{"formula": "P4/mcc TaTe4(100) on R-3c ZnCO3(10-14)", "xc": "ML-r2SCAN+rVV10 with HSE06 band edges", "remark": "this method failed a lab check", "electron barrier [eV]": 2.92}
{"formula": "GdSn23O47F", "sg": "Amm2, no. 38", "xc": "an ML model of an optimally tuned hybrid", "estimated band gap [eV]": 3.50}
{"formula": "amorphous Mg55Si17Al17Ni11 oxide", "xc": "ML-r2SCAN", "remark": "a learned potential made the glass", "estimated gap with tail states [eV]": 3.57}
{"formula": "LiH2SeI", "sg": "P2_1, no. 4", "xc": "ML-HSE06", "estimated band gap [eV]": 4.73}
{"formula": "glassy LaSiTaOx (La:Si:Ta = 40:38:22)", "xc": "an ML model of a learned potential", "density [g/cm³]": 5.34}
{"formula": "Ca3LaNi6Ge8Pd2", "sg": "P-6m2", "xc": "ML-r2SCAN", "bulk modulus [GPa]": 106}
{"formula": "Fm-3m TiN(100) on Fm-3m SrSe(100)", "xc": "ML-r2SCAN+rVV10 with HSE06 band edges", "remark": "this method failed a lab check", "electron barrier [eV]": 0.58}
{"formula": "BL FeS", "xc": "ML-r2SCAN+rVV10", "remark": "this method failed a lab check", "work of separation [J/m²]": 0.329}
{"formula": "Pnma SrCaSn(100) on a P6_3/mmc MoTe2(0001) substrate", "xc": "ML-r2SCAN+rVV10", "remark": "this method failed a lab check", "work of separation [J/m²]": 0.55}
{"formula": "V(110) on Ca-ended CaSnO3(010) (orthorhombic perovskite structure)", "xc": "ML-r2SCAN+rVV10 with HSE06 band edges", "electron barrier [eV]": -0.06}
{"formula": "TiW2Co9", "sg": "R-3m, no. 166", "xc": "ML-r2SCAN", "formation energy [eV/atom]": 0.06}
{"formula": "Ni(001) coating on OsO2(101) (rutile structure)", "xc": "ML-r2SCAN+rVV10", "remark": "this method failed a lab check", "work of separation [J/m²]": 3.04}